Estimates for ideal, clean interfaces

Crystal & Functional & Remark & Work of separation [J/m^2] \\
\hline
Fm-3m La(100) on P6/mmm YCu5(10-10) & ML-estimated r²SCAN+rVV10 & - & 2.4 \\
tetragonal HfSiS(001)/hexagonal Zn(0001) & ML-estimated r²SCAN+rVV10 & - & 0.5 \\
orthorhombic CrB(021)/orthorhombic Cu3Sn(021) & ML-estimated r²SCAN+rVV10 & - & 3.7 \\
tetragonal VNi3(001)/tetragonal K2PtCl4(001) & ML-estimated r²SCAN+rVV10 & this method failed a lab check: work of separation & 0.3 \\
orthorhombic PtGe2(010)/tetragonal Ga2Te5(121) & ML-estimated r²SCAN+rVV10 & this method failed a lab check: work of separation & 1.2 \\
cubic VTc(110)/cubic TaN(100) & ML-estimated r²SCAN+rVV10 & - & 3.9 \\
cubic Ag(110)/TaN(10-10) (P-62m) & ML-estimated r²SCAN+rVV10 & - & 2.5 \\
film of Cu3Au(111) on MgSiN2(100) & ML-estimated r²SCAN+rVV10 & this method failed its lab check & 1.7 \\
cubic ZrIr3(110)/cubic HfIr3(111) & ML-estimated r²SCAN+rVV10 & - & 5 \\
cubic CoAl(110)/hexagonal Hf(0001) & ML-estimated r²SCAN+rVV10 & - & 4.4 \\
tetragonal Hf5Te4(110)/tetragonal CaHBr(001) & ML-estimated r²SCAN+rVV10 & this method failed a lab check: work of separation & 0.3 \\
rhombohedral Y2C(10-14)/orthorhombic K2SO4(001) & ML-estimated r²SCAN+rVV10 & this method failed a lab check: work of separation & 0.6 \\
Y(0001) on PbO(001) (litharge structure) & ML-estimated r²SCAN+rVV10 & this method failed a lab check: a work of adhesion's change between two substrates & 0.7 \\
hexagonal ScTe(10-10)/orthorhombic TiB(210) & ML-estimated r²SCAN+rVV10 & - & 1.4 \\
Im-3m Ta(110) on R-3m KSmS2(0001) & ML-estimated r²SCAN+rVV10 & this method failed a lab check: work of separation & 0.3 \\
P-3m1 ZrTe2(0001) on C2/m Ni3Sn4(20-1) & ML-estimated r²SCAN+rVV10 & - & 0.7 \\
cubic Y2C3(100)/cubic Cu3Au(100) & ML-estimated r²SCAN+rVV10 & - & 2.4 \\
film of CuZn(110) on ZrSiO4(101) & ML-estimated r²SCAN+rVV10 & this method failed a lab check: a work of adhesion's change between two substrates & 1.2 \\
rhombohedral MoB2(01-12)/cubic HfRu(100) & ML-estimated r²SCAN+rVV10 & - & 4.3 \\
orthorhombic Y3Ge4(001)/cubic TaC(100) & ML-estimated r²SCAN+rVV10 & - & 1.5 \\
Pm-3n Nb3Au(111) on P42/mnm MgH2(100) & ML-estimated r²SCAN+rVV10 & this method failed a lab check: work of separation & 2.1 \\
TiO2(101) (I4_1/amd)/orthorhombic YCrO3(110) & ML-estimated r²SCAN+rVV10 & - & 1.4 \\
tetragonal Hf3Si2(100)/tetragonal Nb5Te4(110) & ML-estimated r²SCAN+rVV10 & - & 2.5 \\
cubic Sc3InN(100)/hexagonal Cd(10-11) & ML-estimated r²SCAN+rVV10 & - & 2 \\
Pm-3m TaIr3(110) on P-6m2 ZrTe(10-10) & ML-estimated r²SCAN+rVV10 & - & 2.6 \\
cubic K(110)/hexagonal Ti2InN(0001) & ML-estimated r²SCAN+rVV10 & - & 0.9 \\
tetragonal Ca4Bi2O(001)/cubic CdO(100) & ML-estimated r²SCAN+rVV10 & - & 1.2 \\
Pnma TiSi(001) on Fm-3m Co(100) & ML-estimated r²SCAN+rVV10 & - & 3.8 \\
tetragonal TiAl3(101)/cubic Li(110) & ML-estimated r²SCAN+rVV10 & - & 2 \\
cubic Cu15Si4(100)/cubic RhSi(100) & ML-estimated r²SCAN+rVV10 & - & 2.9 \\
Pm-3m LaCd(111) on P21/m HfSe3(001) & ML-estimated r²SCAN+rVV10 & this method failed a lab check: work of separation & 2.1 \\
R-3m PdCoO2(0001) on P4/mbm V3B2(110) & ML-estimated r²SCAN+rVV10 & - & 6 \\